Estimates for ideal, clean interfaces

With estimated r2SCAN+rVV10, we obtain for TmTl (111) on a cubic BN (111)B substrate (remark: this method failed a lab check: work of separation) a work of separation (WoS) of 3.05 J/m2. Calculations on Fe (110) in contact with N-terminated TaN (0001) (tungsten carbide type) with estimated r2SCAN+rVV10 (remark: this method has passed no lab check, and failed one on pairs that react) yield an interfacial cleavage energy of 4.27 J/m2. Calculations on BeS (110) on a BaSe (100) substrate with estimated r2SCAN+rVV10 yield a work of separation (WoS) of 0.35 J/m2. With estimated r2SCAN+rVV10, we obtain for Ir4Si5 (100) on a Nd (0001) substrate a work of separation (WoS) of 3.29 J/m2. Calculations on CoAl (110) on a TiNiSn (110) substrate with estimated r2SCAN+rVV10 (remark: this method failed a lab check: work of separation) yield a work of separation (WoS) of 4.35 J/m2. With estimated r2SCAN+rVV10, we obtain for P4/nmm LaOCl(001) on P3121 Te(10-10) a work of separation (WoS) of 0.21 J/m2. Calculations on Na2O (111) on a NaInS2 (10-11) substrate with estimated r2SCAN+rVV10 yield a work of separation (WoS) of 0.5 J/m2. Calculations on Li (110) on a Ga (100) substrate with estimated r2SCAN+rVV10 yield a work of separation (WoS) of 1.85 J/m2. With estimated r2SCAN+rVV10, we obtain for hexagonal NbN (10-12) on a MoSi2 (110) substrate a work of separation (WoS) of 3.69 J/m2. With estimated r2SCAN+rVV10, we obtain for BaAg5 (10-10) on a SrZn2P2 (0001) substrate (remark: this method failed a lab check: work of separation) a work of separation (WoS) of 1.09 J/m2. With estimated r2SCAN+rVV10, we obtain for Ti2GaN (10-10) on a V5Si3 (110) substrate a work of separation (WoS) of 2.54 J/m2. With estimated r2SCAN+rVV10, we obtain for Cr5B3 (001) on a LaMg (100) substrate a work of separation (WoS) of 3.45 J/m2. Calculations on PrAlO3 (11-20) on an AlSb (110) substrate with estimated r2SCAN+rVV10 yield a work of separation (WoS) of 1.21 J/m2. Calculations on IrGe4 (10-10) on a TiGe2 (111) substrate with estimated r2SCAN+rVV10 yield a work of separation (WoS) of 1.97 J/m2. Calculations on Th3N4 (0001) on a Sr2ZnN2 (001) substrate with estimated r2SCAN+rVV10 yield a work of separation (WoS) of 0.79 J/m2. With estimated r2SCAN+rVV10, we obtain for P21/c SrBiO3(10-1) on Fm-3m PbS(110) a work of separation (WoS) of 0.99 J/m2. Calculations on KCl (100) on an InAs (110) substrate with estimated r2SCAN+rVV10 yield a work of separation (WoS) of 0.21 J/m2. With estimated r2SCAN+rVV10, we obtain for CdCl2 (0001) on a ScPdSb (100) substrate a work of separation (WoS) of 0.4 J/m2. With estimated r2SCAN+rVV10, we obtain for SrMg2As2 (0001) on a Ge (111) substrate a work of separation (WoS) of 1.1 J/m2. With estimated r2SCAN+rVV10, we obtain for Sr (111) in contact with Nb-terminated aluminium diboride-type NbB2 (0001) (remark: this method has passed no lab check, and failed one on pairs that react) an interfacial cleavage energy of 1.9 J/m2. With estimated r2SCAN+rVV10, we obtain for Ni3Si (100) on a NdCd (100) substrate a work of separation (WoS) of 3.66 J/m2. Calculations on P4/mmm TiAl(101) on P-3m1 AgScSe2(10-12) with estimated r2SCAN+rVV10 (remark: this method failed a lab check: work of separation) yield a work of separation (WoS) of 1.64 J/m2. Calculations on ScB12 (111) on a Be (0001) substrate with estimated r2SCAN+rVV10 yield a work of separation (WoS) of 4.39 J/m2. With estimated r2SCAN+rVV10, we obtain for Cu (001) in contact with sinoite-type Si2N2O (110) (remark: this method failed its lab check) an interfacial cleavage energy of 1.71 J/m2. Calculations on Ac2O3 (0001) on a SiO2 (001) [I-42d] substrate with estimated r2SCAN+rVV10 yield a work of separation (WoS) of 2 J/m2. Calculations on Pt3Si (11-1) on a Mg (0001) substrate with estimated r2SCAN+rVV10 yield a work of separation (WoS) of 3.12 J/m2. With estimated r2SCAN+rVV10, we obtain for I4mm Pb2ZrTiO6(110) [perovskite (100)] on Fm-3m LiF(100) a work of separation (WoS) of 1.19 J/m2. With estimated r2SCAN+rVV10, we obtain for TaRu (101) on a TiIr3 (110) substrate a work of separation (WoS) of 5.63 J/m2. With estimated r2SCAN+rVV10, we obtain for CuZn (110) in contact with SiO2 (001) (α-cristobalite type) (remark: this method failed a lab check: a work of adhesion's change between two substrates) an interfacial cleavage energy of 1.51 J/m2. With estimated r2SCAN+rVV10, we obtain for ZnGa2Se4 (100) on an AgScO2 (0001) substrate a work of separation (WoS) of 0.59 J/m2. With estimated r2SCAN+rVV10, we obtain for Co2FeAl (110) on a TaP (001) substrate a work of separation (WoS) of 4.71 J/m2. With estimated r2SCAN+rVV10, we obtain for Na (111) on a BaAg5 (0001) substrate a work of separation (WoS) of 1.34 J/m2.